These calculated values have been blurred a little, so none is exact

We ran approximate HSE06 on a complex of Y substituting for Ge and a vacancy on the O sublattice at nearest-neighbour separation in alpha-quartz GeO2 (remark: a lower state of Y_Ge–v_O(+2) may be missing; Y_Ge can rearrange into a lower defect) and found that its binding energy of the complex formed via Y_Ge(0) + v_O(+2) → Y_Ge–v_O(+2) is 1.55 eV.
We ran approximate HSE06 on F on S's site next to F on S's site in bulk 2H-MoS2 (remark: F_S–F_S(+2) has its parts in two layers) and found that its binding energy associated with F_S(+1) + F_S(+1) → F_S–F_S(+2) is -0.11 eV.